Hf$_{2}$FePdC (P4/mmm, tetragonal); ML-HSE06; estimated band-gap energy 0.00 eV
HfGe$_{2}$N$_{4}$ (P4$_{1}$22, tetragonal); ML-HSE06; estimated band-gap energy 1.75 eV
GaAgAt$_{4}$ (P6$_{3}$mc, hexagonal); an ML model of an optimally tuned hybrid with spin-orbit coupling; estimated band-gap energy 1.94 eV
Sr$_{2}$MgTi$_{3}$O$_{9}$ (P4/mmm, tetragonal); ML-HSE06; estimated band-gap energy 3.25 eV
KOsOCl$_{4}$ (C2/m, monoclinic); ML-HSE06; estimated band-gap energy 1.33 eV
Fe$_{2}$RuZnC (P4/mmm, tetragonal); ML-HSE06; estimated band-gap energy 0.00 eV
As$_{2}$S$_{5}$ (Pnn2, orthorhombic); ML-HSE06; estimated band-gap energy 2.74 eV
CsNi$_{2}$Se$_{3}$ (Cmcm, orthorhombic); ML-HSE06; estimated band-gap energy 0.82 eV
AuTi$_{3}$S$_{6}$ (R-3, rhombohedral); ML-HSE06; estimated band-gap energy 0.00 eV
Li$_{4}$Sn$_{2}$Si$_{3}$O$_{12}$ (P-42$_{1}$m, tetragonal); ML-evGW0; estimated band-gap energy 6.92 eV
Cs$_{3}$Y$_{3}$Mg$_{3}$Te$_{4}$Pb$_{6}$Br$_{22}$ (P-31c, trigonal); ML-HSE06; estimated band-gap energy 2.54 eV
ThPaN$_{3}$ (Pnma, orthorhombic); an ML model of an optimally tuned hybrid with spin-orbit coupling; estimated band-gap energy 2.27 eV